Predictions of a model fitted to DFT for materials that may not exist (not simulated directly).

| Compound | Symmetry | Case | Method | Remark | Result |
|---|---|---|---|---|---|
| Al4NiPtNa2Ge2 | No. 99 | - | ML-DFT (r2SCAN) | - | shear modulus G 33.2 GPa |
| lanthanum calcium oxoborate | No. 8 | substitutional F on the O site (F_O) | ML-hybrid DFT (HSE06) | further charges may be stable | acceptor ionization energy (0/-) 5.61 eV |
| Zn2H29C24N9O14 | No. 26 | - | ML-hybrid DFT (HSE06) | - | estimated electronic band gap 3.70 eV |
| Fe2RaTe3 | No. 6 | - | ML-r2SCAN+rVV10 | - | hole effective mass 1.36 m0 |